Formula & Symmetry & Method & Electronic DOS at the Fermi energy [per eV per atom] \\
\hline
La2Mg3Cu2Al & No. 8 & ML-DFT-r2SCAN & 0.548 \\
Mo2Ni3Ir4 & No. 12 & ML-DFT-r2SCAN & 0.94 \\
Sr2Rh3P4 & No. 69 & ML-DFT-r2SCAN & 0.527 \\
Hf2Rh5PtB & No. 123 & ML-DFT-r2SCAN & 0.670 \\
NdMg2GeBi5 & No. 198 & ML-r2SCAN+rVV10 & 0.422 \\
Ca6Sc3Al & No. 167 & ML-DFT-r2SCAN & 0.73 \\
Sc6Au5Ga & Cmmm & ML-DFT-r2SCAN & 0.565 \\
LuTh3In6Ni11Sn & P-4 & ML-DFT-r2SCAN & 0.683 \\
NaV5Se8 & C2/m & ML-DFT-r2SCAN & 0.203 \\
Ca3Ga2SnGe3 & No. 167 & ML-DFT-r2SCAN & 0.192 \\
Ca2AgAl3 & No. 69 & ML-DFT-r2SCAN & 0.429 \\
MgNb6Te & No. 200 & ML-DFT-r2SCAN & 1.01 \\
Sc5TiRu6 & Cmmm & ML-DFT-r2SCAN & 0.676 \\
Ca4In7Sn6Rh2 & Cmmm & ML-DFT-r2SCAN & 0.401 \\
LaInIr4 & No. 216 & ML-DFT-r2SCAN & 1.02 \\
GaTi4As3 & No. 194 & ML-DFT-r2SCAN & 0.443 \\